At the ML-DFT-r2SCAN level, Co2Ge2Sr (I4/mmm) (remark: probably metallic, and in good metals electrons carry most of the heat) shows a κ_min of 0.8 W/(m·K).

At the ML-DFT-r2SCAN level, Na4Te4Zr (I-42m) shows a predicted minimum direct band gap of 2.5 eV.

According to ML-DFT-r2SCAN, In4IrNiSr2 (Amm2) has a CIELAB lightness L* of 75.

According to ML-DFT-r2SCAN, a Hf15O32Si(1-32) slab (P1) (from the bulk band edges) has an electron affinity of 2.4 eV.

At the ML-r2SCAN+rVV10 level, Ba3S5Zr (P4/mmm) shows a valence-band density-of-states effective mass of 1.4 m0.

According to ML-DFT-r2SCAN, AuInV (P4/nmm) has a C33 of 143 GPa.

At the ML-DFT-r2SCAN level, AgPt7Sb2 (I4/mmm) shows a lowest principal unscreened plasma frequency of 4.7 eV.

At the ML-HSE06+SOC level, the InxGa1−xSb (x = 0.1875)/In0.5Al0.125Ga0.375Sb heterojunction on GaSb(110) shows a predicted E_g(first layer) of 0.44 eV.